| Crystal | Space group | System | Functional | Result |
|---|---|---|---|---|
| rhombohedral ZrTiZn₁₇ | R3m | - | ML-r2SCAN meta-GGA | plasma frequency 3.4 eV |
| Pnnm RuAs2(010) on P42/mmc PtS(112) | - | - | ML-r²SCAN+rVV10 with HSE06 band edges | valence offset (film less substrate) -0.3 eV |
| tetragonal PdO(SO₄) | P4₁22 | (110) facet | ML-r2SCAN meta-GGA | ionization potential 8.2 eV |
| monoclinic CsAgBeCl₄ | P2₁/m | at 300 kelvin | ML-r²SCAN+rVV10 | isotopically pure lattice thermal conductivity 0.4 W/(m K) |